Estimates, from a fitted model

# ML-estimated lattice constant c [Å]; ML-estimated linear thermal expansion coefficient [×10⁻⁶ K⁻¹]; ML-estimated T_m [K]; ML-estimated tensile modulus [gigapascals]; ML-estimated bulk modulus [GPa]
Rb2PdBr4 (rubidium palladium bromide) (P4/ncc) is 5.2 43 733 15.7 11.6
Ho3CoErS7 (P63) is 7.7 11 1731 93 78
Zn4In2Te2S5 (P4/mbm) is 10.0 8 1307 59 46.9
HoTeF (R-3m) is 17.2 13 1760 76 56
GdAl2Cu3 (P6/mmm) is 4.37 14 1443 135 100
SnGeS (P4/nmm) is 9.4 16 801 60 45.0
Ce-In-Ir compound CeIn7Ir2 (I4/mmm) is 13.2 14 1348 105 87
BaLaCoZnO5 (P4mm) is 10.1 13 1698 149 114
Pb-Pt compound Pb2Pt (I4/mcm) is 5.7 16 883 65 85
Zn0.94Sn0.82Bi2.01As0.01Te5 (P-3m1) is 21.7 17 844 45.6 34.7
K0.96Na1.04MgC2O6 (R-3m) is 20.8 21 1053 80 57
Zn0.4Mg1.6OF2 (P42/nmc) is 9.6 12 1686 164 115
Ni-Pt compound Ni0.6Pt0.4 (P63/mmc) is 6.8 12 1687 217 222
ErSiCo4 (P6/mmm) is 4.13 11 1708 195 163
KCu0.97Fe0.03F3 (potassium copper iron fluoride) (I4/mcm) is 9.0 19 1064 71 54
BaFeO2 (P4/mmm) is 5.7 12 1744 117 89
Ta-Mn compound Ta1.92Mn1.08 (P63/mmc) is 8.6 7.6 2222 248 221
Sr0.71Ca0.29CuO2 (strontium calcium copper oxide) (P4/mmm) is 5.8 14 1630 164 99
YNi0.2Pt3.8Si (yttrium nickel platinum silicide) (P6/mmm) is 5.1 10 1873 203 195
NaMn0.77Co0.23Cl3 (sodium manganese cobalt chloride) (R-3) is 16.1 25 754 26.9 24.7
TeMnAsO (P4/nmm) is 12.0 14 990 44.4 32.3
LaPt2S4 (lanthanum platinum sulfide) (I41/a) is 10.7 10 1592 96 102
CaNiSb (calcium nickel antimonide) (P-62m) is 4.91 16 1405 92 69
Nb2Cr3Al (P63/mmc) is 9.2 8 1858 228 185
Er2BiS2 (erbium bismuth sulfide) (I4/mmm) is 15.0 15 1743 62 54
ordered ZnTe0.5S0.5 (I-42d) is 11.0 8 1556 75 66
Se25Ba49P33 (P-6m2) is 9.1 14 1628 53 39.6
MoNiP2 (molybdenum nickel phosphide) (P63/mmc) is 10.5 9 1694 275 186
CdC2O6 (P321) is 8.6 17 771 45.5 44.4
GaSb2 (P4/nmm) is 7.8 11 732 73 48.2
TcI4 (technetium iodide) (I41/amd) is 12.0 30 681 19.7 13.6
Dy(MnGa2)4 (I4/mmm) is 5.5 16 1272 154 96